Approximate values from a learned model for materials that may not exist (not calculations)

ML-r2SCAN+rVV10 with HSE06 band edges gives I-42d CuGaS2(110) on F-43m GaN(110) a valence-band edge of CuGaS2 above that of GaN of 1.08 eV.

ML-r2SCAN+rVV10 with HSE06 band edges predicts that Fm-3m KBr(110) on Pnna GeAsSe(001) has a valence-band edge of KBr above that of GeAsSe of -0.77 eV.

ML-r2SCAN+rVV10 with HSE06 band edges gives 4H SiC(11-20) on F-43m ZnTe(100), fit 2 a valence-band edge of SiC above that of ZnTe of -0.71 eV.

ML-r2SCAN+rVV10 with HSE06 band edges gives a Ca4Bi2O(001)/Cu2CdSnS4(001) stack a valence-band edge of Ca4Bi2O above that of Cu2CdSnS4 of 1.31 eV.

ML-r2SCAN+rVV10 with HSE06 band edges predicts that a cubic LaAlO3(110)/Y2O3(110) stack has a valence-band edge of LaAlO3 above that of Y2O3 of 0.12 eV.

ML-r2SCAN+rVV10 with HSE06 band edges gives a PbZrO3(001)/ZnGeAs2(100) stack a valence-band edge of PbZrO3 above that of ZnGeAs2 of -2.06 eV.

ML-r2SCAN+rVV10 with HSE06 band edges predicts that a GaBO3(10-14)/hexagonal CdS(0001)A stack has a valence-band edge of GaBO3 above that of CdS of -2.71 eV.

ML-r2SCAN+rVV10 with HSE06 band edges gives a Ca2Si(001)/As2Te3(100) stack a valence-band edge of Ca2Si above that of As2Te3 of 0.43 eV.

ML-r2SCAN+rVV10 with HSE06 band edges predicts that a CdTe(111)B/Cs2Se3(010) stack has a valence-band edge of CdTe above that of Cs2Se3 of 0.25 eV.

ML-r2SCAN+rVV10 with HSE06 band edges gives a GeSe(001)/ZnGeP2(110) stack a valence-band edge of GeSe above that of ZnGeP2 of 0.17 eV.

ML-r2SCAN+rVV10 with HSE06 band edges predicts that I-42d ZnSnP2(110) on R-3m RbTbS2(10-14) (remark: 4f levels left out) has a valence-band edge of ZnSnP2 above that of RbTbS2 of 1.02 eV.

ML-r2SCAN+rVV10 with HSE06 band edges predicts that a ZrSiO4(110)/Mg3NF3(100) stack has a valence-band edge of ZrSiO4 above that of Mg3NF3 of -2.41 eV.